Throughout this document, values are a machine-learned model's estimates of what the named functional would produce, not calculations or measurements. Some random noise has been added.

As for a cobalt–scandium defect pair (Co_i–Sc_Sr) in antiferrodistortive STO, the association energy for neutral defects (> 0 is attractive) with surrogate hybrid DFT (HSE06) comes out at about 1.6 eV.
Modelling Co on Hf's site next to interstitial Na in HfO2 (Pca21) with surrogate hybrid DFT (HSE06), one finds that the complex binding energy (> 0 is attractive) for neutral defects is 5.8 eV.
For the Ag interstitial neighboring a missing S atom in 2H-WS$_2$ (No. 194), the surrogate hybrid DFT (HSE06) E$_b$ for neutral pair from neutral constituents (> 0 is attractive) is about 2.56 eV.
For reference, the surrogate hybrid DFT (HSE06) pairing energy (energy cost of separating the pair) for neutral defects for a Mg_Zn-S_Se pair in zinc selenide (ZnSe) is 0.54 eV.
Surrogate hybrid DFT (HSE06) puts the binding energy E_b for neutral pair from neutral constituents (positive = bound) for the Se–F complex (Se_{As}–F_{As}) in aluminum arsenide at 0.0 eV.
The table lists the surrogate hybrid DFT (HSE06) pairing energy for neutral defects (energy released on pairing) for the Ti_{La}-S_{O} complex in rhombohedral perovskite LaAlO3 as 1.5 eV.
What does surrogate hybrid DFT (HSE06) give for the binding energy (positive if they attract) (between neutral defects) of a phosphorus atom occupying an oxygen lattice site neighboring an interstitial palladium atom in quartz (SiO2) (P3_221)? 5.6 eV.
Density functional theory with surrogate hybrid DFT (HSE06) puts the binding energy (positive if they attract) (between neutral defects) for a substitutional Cl impurity at the As site paired with interstitial Hf in zincblende aluminum arsenide (F-43m, #216) at about -0.01 eV.
System: Ag on In's site next to Bi on P's site in zinc-blende InP (F-43m); functional: surrogate hybrid DFT (HSE06); binding energy of the complex (energy cost of separating the pair) for neutral defects: about 0.5 eV.
In surrogate hybrid DFT (HSE06), the complex binding energy for neutral pair from neutral constituents (positive means attraction) associated with the Te–Zr complex (Te<sub>Sb</sub>–Zr<sub>i</sub>) in zinc-blende GaSb (F-43m) is about 0.4 eV.
The short answer is that the surrogate hybrid DFT (HSE06) pair binding energy (energy cost of separating the pair) for neutral defects for interstitial Fe neighboring La at the B position in h-BN (No. 194) is about 2.5 eV.
We consider the Ru_{Ga}–O_{i} pair in GaSb-I, for which the surrogate hybrid DFT (HSE06) binding energy for neutral pair from neutral constituents (positive = bound) is about 0.61 eV.
Surrogate hybrid DFT (HSE06) puts the complex binding energy (positive means attraction) for neutral defects for the Fe-Pd pair (Fe_{i}–Pd_{i}) in zinc-blende gallium(III) antimonide (F-43m, cubic) at 1.0 eV.
Property: binding energy (neutral pair from neutral constituents, energy released on pairing); system: the B_i–H_O pair in monoclinic ZrHfO4 (#7, alloy in an ordered configuration); surrogate hybrid DFT (HSE06) value: 1.40 eV.
Evaluating the E_b (neutral pair from neutral constituents, energy cost of separating the pair) for a nearest-neighbor Zr_B–Auᵢ pair in cubic BN (F-43m) with surrogate hybrid DFT (HSE06) gives 3.89 eV.
Surrogate hybrid DFT (HSE06) complex binding energy for neutral defects (isolated defects minus complex) for a defect pair of a Se-site vacancy and F incorporated on the Se sublattice in 2H-tungsten diselenide (No. 194): about 0.5 eV.
